TaTi2VNi3Pd3 (space group C222) by ML-r²SCAN -> imaginary part of the dielectric constant due to interband transitions at 3 eV 22.2
Ba₂C₃Mg₇U (space group P4/nmm) by ML-r²SCAN -> imaginary part of the dielectric constant due to interband transitions at 3 eV 8.4
La₃P₂Se (space group Immm) by ML-r2SCAN+rVV10 -> imaginary part of the dielectric constant due to interband transitions at 3 eV 5.81
AlPtZn₂ (space group Pmmm) by ML-r²SCAN -> imaginary part of the dielectric constant due to interband transitions at 3 eV 14.5
InLa₂Sb (space group Cmcm) by ML-r2SCAN+rVV10 -> imaginary part of the dielectric constant due to interband transitions at 3 eV 10.5
Si4NiGeHPt (space group I41md) by ML-r²SCAN -> imaginary part of the dielectric constant due to interband transitions at 3 eV 19.5
CaCo₄La (space group F4̄3m) by ML-r2SCAN+rVV10 -> imaginary part of the dielectric constant due to interband transitions at 3 eV 13.6
InRu₂Zr₃ (space group P4/mmm) by ML-r²SCAN -> imaginary part of the dielectric constant due to interband transitions at 3 eV 19.0
Bi₂PdSr (space group Pnma) by ML-r²SCAN -> imaginary part of the dielectric constant due to interband transitions at 3 eV 11.0
FeNi₅₄Pr₆Si₂ (space group P4/nmm) by ML-r²SCAN -> imaginary part of the dielectric constant due to interband transitions at 3 eV 12.7
Ag3Te2 (space group P4mm) by ML-r2SCAN+rVV10 -> imaginary part of the dielectric constant due to interband transitions at 3 eV 9.3
BHf₃N (space group Cmcm) by ML-r²SCAN -> imaginary part of the dielectric constant due to interband transitions at 3 eV 11.1
ZrMo2N (space group P4/nmm) by ML-r²SCAN -> imaginary part of the dielectric constant due to interband transitions at 3 eV 19.2
RhS₆Zr₃ (space group R3̄) by ML-r²SCAN -> imaginary part of the dielectric constant due to interband transitions at 3 eV 7.8
Ta6GaAl (space group R-3) by ML-r²SCAN -> imaginary part of the dielectric constant due to interband transitions at 3 eV 18.2
Au₃Dy₂Ga₄Pt (space group P4̄m2) by ML-r²SCAN -> imaginary part of the dielectric constant due to interband transitions at 3 eV 10.3